Q: What does ML-r2SCAN give for Zn2InSbO6 (R3)?
A: The static dielectric constant is 15.

Q: What does ML-r2SCAN give for cubic Ca7Sn(BO3)6 (P23, #195)?
A: The static dielectric constant is 11.

Q: What does ML-r2SCAN and HSE06 give for Pr2Al3Zn2BS2O9 (P-1)?
A: The static dielectric constant is 11.

Task: estimate the ML-r2SCAN and r2SCAN+rVV10 result for monoclinic B14Se5 (P2_1/m, #11).
Answer: static dielectric constant 7

Task: estimate the ML-r2SCAN and HSE06 result for tetragonal SiPo2PdS7 (I-42d, #122).
Answer: static dielectric constant 21

Task: estimate the ML-r2SCAN and r2SCAN+rVV10 result for triclinic Ba2B2Se5 (P1, #1).
Answer: static dielectric constant 9

Q: What does ML-r2SCAN and r2SCAN+rVV10 give for BeCuScTe3 (Cmcm)?
A: The static dielectric constant is 18.

Q: What does ML-r2SCAN+U and HSE06 give for orthorhombic KNiF3 (Pnma, #62)?
A: The static dielectric constant is 5.8.

Task: estimate the ML-r2SCAN and r2SCAN+rVV10 result for tetragonal Cu2ZnTiS4 (I-42m, #121).
Answer: static dielectric constant 13

Task: estimate the ML-r2SCAN result for KNaCuBiS3 (Fmm2).
Answer: static dielectric constant 21

Task: estimate the ML-r2SCAN result for monoclinic TlGeClF2 (P2_1/m, #11).
Answer: static dielectric constant 18

Q: What does ML-r2SCAN+U and HSE06 give for tetragonal CuRuTaO6 (I4_1/a, #88)?
A: The static dielectric constant is 47.

Q: What does ML-r2SCAN+rVV10, with PBEsol+U's ε∞ give for Mn3As2O6 (Cmc21)?
A: The static dielectric constant is 11.

Q: What does ML-r2SCAN give for PbGe4O9 (C2)?
A: The static dielectric constant is 16.

Q: What does ML-r2SCAN give for orthorhombic NiCaSnO4 (Imma, #74)?
A: The static dielectric constant is 9.

Task: estimate the ML-r2SCAN and r2SCAN+rVV10 result for Zr(HPO3)2 (P-3).
Answer: static dielectric constant 7

Q: What does ML-r2SCAN give for rhombohedral Y3NbO7 (R-3m, #166)?
A: The static dielectric constant is 45.

Q: What does ML-r2SCAN give for ZrCO4 (P-1)?
A: The static dielectric constant is 11.

Q: What does ML-r2SCAN give for monoclinic Sr2ZnO3 (C2/c, #15)?
A: The static dielectric constant is 16.

Q: What does ML-r2SCAN and r2SCAN+rVV10 give for C8H3Br2NO2 (P-1)?
A: The static dielectric constant is 4.6.

Task: estimate the ML-r2SCAN result for tetragonal Cs3TiF7 (P4/mbm, #127).
Answer: static dielectric constant 10

Q: What does ML-r2SCAN and r2SCAN+rVV10 give for Mg2TeS (Cm)?
A: The static dielectric constant is 7.

Task: estimate the ML-r2SCAN result for NaBiF4 (P4/mmm).
Answer: static dielectric constant 19

Task: estimate the ML-r2SCAN result for orthorhombic Rb2AgVTe4 (Fddd, #70).
Answer: static dielectric constant 10

Q: What does ML-r2SCAN give for triclinic Y2SiO4(CO3) (P-1, #2)?
A: The static dielectric constant is 11.

Q: What does ML-r2SCAN give for triclinic Li6P4O10·4H2O (P-1, #2)?
A: The static dielectric constant is 5.3.

Task: estimate the ML-r2SCAN result for tetragonal KNa2AlN2 (I4/mmm, #139).
Answer: static dielectric constant 12

Q: What does ML-r2SCAN+U and HSE06 give for Cs4Rb12Mg12Zn3CdF48 (P31c)?
A: The static dielectric constant is 8.

Task: estimate the ML-HSE06 result for BaSnSiO5 (C2/c).
Answer: static dielectric constant 12

Q: What does ML-HSE06 give for rhombohedral RbNaLu2O4 (R3m, #160)?
A: The static dielectric constant is 14.

Task: estimate the ML-r2SCAN result for orthorhombic BaCdAsH (Iba2, #45).
Answer: static dielectric constant 18

Q: What does ML-r2SCAN+U, with HSE06's ε∞ give for monoclinic Ca2CrVO6 (P2_1/c, #14)?
A: The static dielectric constant is 40.